Estimates, from a fitted model

# ML-estimated bandgap [electron volts]; ML-estimated thermal conductivity [W/(cm K)]
Ag3Bi0.06Sb0.94S3 1.87 0.0029
W2O8.97F0.03As2 (Cmce) 3.14 0.023
Ge<sub>0.02</sub>Te<sub>0.98</sub>Pb<sub>0.95</sub>S<sub>0.05</sub> 0.33 0.015
ZrNiSe<sub>3</sub> (zirconium nickel selenide) 0.46 0.024
N<sub>3</sub>Se<sub>0.85</sub>O<sub>0.15</sub>S<sub>4</sub>Cl<sub>5</sub> (P2<sub>1</sub>2<sub>1</sub>2<sub>1</sub>, #19) 2.78 0.014
Mg<sub>0.94</sub>Cu<sub>0.06</sub>Te (magnesium copper telluride) 2.78 0.029
B2F3Li4S 5.30 0.036
Cr<sub>4</sub>Cd<sub>2</sub>In<sub>2</sub>Se<sub>11</sub> (chromium cadmium indium selenide) 1.08 0.020
barium metatantalate (Pmmm, #47) 3.72 0.029
BaMgB₂O₅ 5.87 0.025
Ca<sub>3</sub>Sm<sub>2</sub>(PS<sub>4</sub>)<sub>4</sub> 2.95 0.011
KSi<sub>2</sub>N<sub>3</sub> 5.27 0.18
AgH<sub>2</sub>InS<sub>3</sub> 2.71 0.0076
NaTaS<sub>3</sub> (sodium tantalum sulfide) 1.33 0.011
KAg<sub>2</sub>PO<sub>4</sub> (I-42m, #121) 3.19 0.012
Rb<sub>2</sub>AgYCl<sub>6</sub> (rubidium silver yttrium chloride) 5.05 0.0055
Cd<sub>3</sub>Ir<sub>2</sub>Cr<sub>0.8</sub>V<sub>0.2</sub>O<sub>10</sub> 0.98 0.026
Mo<sub>2</sub>SI<sub>2</sub> 1.39 0.015
Hf<sub>0.59</sub>Ti<sub>0.41</sub>Se<sub>2</sub> (hafnium titanium selenide) 0.38 0.029
BaAg<sub>2</sub>GeSe<sub>3</sub>S 1.67 0.0045
Ag2Zr0.95Ti0.05F2Se2O6 3.02 0.0070
CaMo<sub>0.18</sub>W<sub>0.82</sub>O<sub>4</sub> (calcium molybdenum tungsten oxide) (I4<sub>1</sub>/a, #88) 4.54 0.031
Sr<sub>0.97</sub>Eu<sub>0.03</sub>AgAs (strontium europium silver arsenide) 0.66 0.017
Na2ZnSnSe4 2.05 0.009